Surrogate-model predictions

Formula & Theory & Remark & Work of separation [J/m²] \\
\hline
SbI$_{3}$ (0001) [R$\bar{3}$] on top of GeTe (111) [Fm$\bar{3}$m] & ML-estimated r2SCAN+rVV10 & - & 0.3 \\
Cu(001) on Ru-ended RuSi(111) (caesium chloride structure) & ML-estimated r2SCAN+rVV10 & this method has passed no lab check, and failed one on pairs that react & 3.2 \\
IrGe$_{4}$ (10$\bar{1}$1) [P3$_{1}$21] on top of PbF$_{2}$ (110) [Fm$\bar{3}$m] & ML-estimated r2SCAN+rVV10 & this method failed a lab check: work of separation & 0.4 \\
Ti$_{3}$SiC$_{2}$ (0001) [P6$_{3}$/mmc] on top of BP (111)A [F$\bar{4}$3m] & ML-estimated r2SCAN+rVV10 & this method failed a lab check: work of separation & 4.8 \\
MoSi$_{2}$ (110) [I4/mmm] on top of In (001) [I4/mmm] & ML-estimated r2SCAN+rVV10 & - & 1.7 \\
PdCu$_{3}$ (110) [Pm$\bar{3}$m] on top of HfSi$_{2}$ (021) [Cmcm] & ML-estimated r2SCAN+rVV10 & - & 3.3 \\
AgIn$_{5}$Se$_{8}$ (001) [P$\bar{4}$2m] on top of LaP (100) [Fm$\bar{3}$m] & ML-estimated r2SCAN+rVV10 & - & 0.8 \\
film of Na (110) on MoN (0001) (δ-MoN type) & ML-estimated r2SCAN+rVV10 & this method has passed no lab check, and failed one on pairs that react & 1.9 \\
LaAlO$_{3}$ (10$\bar{1}$4) [R$\bar{3}$c] on top of YCrO$_{3}$ (100) [Pnma] & ML-estimated r2SCAN+rVV10 & - & 3.5 \\
TaNi$_{2}$ (001) [I4/mmm] on top of SrHg (100) [Pm$\bar{3}$m] & ML-estimated r2SCAN+rVV10 & - & 2.5 \\
PtSb (10$\bar{1}$1) [P6$_{3}$/mmc] on top of LiH (100) [Fm$\bar{3}$m] & ML-estimated r2SCAN+rVV10 & this method failed a lab check: work of separation & 1.3 \\
Fm-3m HfN(100) on Pm-3m MgAg(110) & ML-estimated r2SCAN+rVV10 & - & 1.8 \\
F-43m VFeSb(100) on Fm-3m NaCl(100) & ML-estimated r2SCAN+rVV10 & - & 0.7 \\
Im-3m Ta(100) on P-3m1 Ni2In3(10-10) & ML-estimated r2SCAN+rVV10 & - & 3.7 \\
I4/mcm RbN3(112) on I-42d CuAlTe2(110) & ML-estimated r2SCAN+rVV10 & - & 0.4 \\
film of Cu$_{3}$Au (111) on LaOBr (001) (matlockite type) & ML-estimated r2SCAN+rVV10 & this method failed a lab check: a work of adhesion's change between two substrates & 0.4 \\
P63/mmc PdTe(0001) on P-6m2 ZrTe(10-11) & ML-estimated r2SCAN+rVV10 & - & 2.5 \\
ThRh$_{3}$ (111) [Pm$\bar{3}$m] on top of Pd$_{2}$Ge (11$\bar{2}$1) [P$\bar{6}$2m] & ML-estimated r2SCAN+rVV10 & - & 3.4 \\
F-43m InSb(100) on Pnnm RuSb2(101) & ML-estimated r2SCAN+rVV10 & - & 1.4 \\
CsPbBr$_{3}$ (010) [Pnma] on top of LaAsTe (001) [Pnma] & ML-estimated r2SCAN+rVV10 & - & 1 \\
I4/mmm Y2BiO2(001) on Fm-3m CaTe(100) & ML-estimated r2SCAN+rVV10 & this method failed a lab check: work of separation & 0.8 \\
Cr$_{3}$Si (110) [Pm$\bar{3}$n] on top of K$_{2}$S (110) [Fm$\bar{3}$m] & ML-estimated r2SCAN+rVV10 & this method failed a lab check: work of separation & 1.2 \\
V$_{3}$Sn (100) [Pm$\bar{3}$n] on top of YCu$_{5}$ (10$\bar{1}$0) [P6/mmm] & ML-estimated r2SCAN+rVV10 & - & 3 \\
ThRh$_{3}$ (111) [Pm$\bar{3}$m] on top of TiSi$_{2}$ (010) [Fddd] & ML-estimated r2SCAN+rVV10 & - & 4 \\